ML estimates for known or invented materials.

Formula & Space group & Case & Theory & Remark & Result \\
\hline
Ba2Ag2Se3 & C2/m & (31-1) surface & ML-RPBE & - & H adsorption energy (RPBE) 1.08 eV \\
Ca$_2$Ge$_3$O$_8$ & C2/m, no. 12 & As substitutional on Ge (As$_{\mathrm{Ge}}$), at the allowed chemical potentials that minimize its formation energy & ML-r2SCAN with HSE06 band edges & further charges may be stable & defect formation enthalpy with the Fermi energy at midgap 0.16 eV \\
La3Y3AgIr2 & Cmmm & neutral Ir vacancy, Ir-rich & ML-r2SCAN & - & energy of formation 2.54 eV \\
NaLiCd$_2$As$_2$ & P$\bar{1}$, no. 2 & - & ML-r2SCAN & - & G-modulus 25.0 GPa \\
amorphous Ni39B50Ta11 & - & - & ML-r2SCAN & a learned potential made the glass; the modulus is about 15% above a fully relaxed glass's & modulus of elasticity 209 GPa \\
a-SiLaYTaO$_x$ (Si:La:Y:Ta = 39:37:13:11) & - & - & an ML model of a learned potential & - & density 5.03 g/cm³ \\
ScMn$_3$Ni$_8$ & P3m1, no. 156 & (10$\bar{1}$2)-oriented surface & ML-r2SCAN & - & work function 4.15 eV \\
Bi2CuO4 & P2/c & - & ML-HSE06 & - & predicted energy band gap 2.91 eV \\
BaCuGa & P$\bar{1}$, no. 2 & (1$\bar{1}$0)-oriented surface & ML-r2SCAN & - & work function 2.56 eV \\
ML gallium(II) sulfide in contact with titanium diselenide & - & - & ML-r2SCAN+rVV10 & - & unrelaxed interfacial cleavage energy 0.25 J/m2 \\
Mn$_3$Ni & I4/mmm, no. 139 & (211)-oriented surface & ML-RPBE & - & OH adsorption energy (RPBE) -0.87 eV \\
Rb$_{10}$Te$_4$Se & I4/m, no. 87 & F substitutional on Te (F$_{\mathrm{Te}}$) & ML-HSE06 & further charges may be stable & (+1/0) CTL above the VBM 2.10 eV \\
HgCd$_2$SeS$_2$ & Cmc2$_1$, no. 36 & - & ML-r2SCAN+rVV10 & - & isotope-pure κ$_{ph}$ at T = 300 K, averaged over directions (BTE, r2SCAN) 0.91 W/m-K \\
VPdNiCu & Pmmm, no. 47 & - & ML-r2SCAN & - & unscreened plasma frequency 3.92 eV \\
a-HfTiLaO$_x$ (Hf:Ti:La = 83:9:8) & - & - & ML-r2SCAN & a learned potential made the glass & static dielectric constant ε$_0$ 20.3 \\
In0.3125Ga0.6875As0.0625Sb0.9375/Al0.1875Ga0.8125Sb on InP(001) & - & - & ML-HSE06 with spin–orbit coupling & this method failed a lab check & band offset VBM(In$_{0.3125}$Ga$_{0.6875}$As$_{0.0625}$Sb$_{0.9375}$) − VBM(Al$_{0.1875}$Ga$_{0.8125}$Sb) 0.16 eV \\